Surrogate-model predictions

With surrogate HSE06, we obtain for the N_O-V_Si complex in α-quartz SiO2 (remark: shallow levels aren't counted) a -3/-5 thermodynamic level (from VBM) of 7.15 eV.
With ML-predicted HSE06, we obtain for a nearest-neighbor pair of the nitrogen vacancy and cadmium replacing an aluminum atom in wurtzite AlN (remark: shallow levels aren't counted) a 0/-1 thermodynamic level (from VBM) of 4.74 eV.
With ML-estimated HSE06, we obtain for Be on Ga's site next to Mn on Zn's site in InGaZnO4 [P2/m] (an ordered alloy) (remark: shallow levels aren't counted) a (+2/+1) level measured from the valence band maximum of 0.48 eV.
Calculations on C on O's site next to Cd on Hf's site in polar orthorhombic HfO2 with surrogate HSE06 (remark: shallow levels aren't counted) yield a transition level above valence band (-2/-4) of 3.7 eV.
Calculations on Cu on C's site next to Pd on C's site in diamond with ML-estimated HSE06 (remark: shallow levels aren't counted) yield a location of ε(+1/0) above the valence band edge of 1.24 eV.
Calculations on Br on O's site next to interstitial Si in hafnon (HfSiO4) with ML-estimated HSE06 (remark: shallow levels aren't counted) yield a transition level above valence band (+1/-1) of 4.99 eV.
With ML-predicted HSE06, we obtain for Fe in place of one Ga atom next to Mo at a Ga site in wurtzite GaN [P63mc] (remark: shallow levels aren't counted) a 0/-1 level, VBM-referenced of 2.94 eV.
Calculations on a complex of S substituting for C and vanadium substituting for C in 4H-SiC with ML-HSE (remark: shallow levels aren't counted) yield a (1-/0) defect level above the top of the valence band of 3.08 eV.
Calculations on magnesium in place of one silicon atom next to titanium substituting for silicon in orthorhombic Si2N2O with ML-estimated HSE06 (remark: shallow levels aren't counted) yield a transition level for +1/0 relative to the VBM of 0.36 eV.
Calculations on germanium replacing a boron atom paired with a rhenium atom occupying a boron site in bulk hexagonal BN with ML-predicted HSE06 (remark: shallow levels aren't counted) yield a transition level above valence band (-1/-2) of 5.35 eV.
Calculations on a complex of substitutional F on the Se sublattice and P in place of one Zn atom in zinc-blende ZnSe with estimated HSE06 (remark: shallow levels aren't counted) yield a +2/0 level, VBM-referenced of 1.21 eV.
With ML-predicted HSE06, we obtain for Se on O's site next to interstitial Co in monoclinic ZrO2 (remark: shallow levels aren't counted) a E(+3/+2) − E_VBM of 1.37 eV.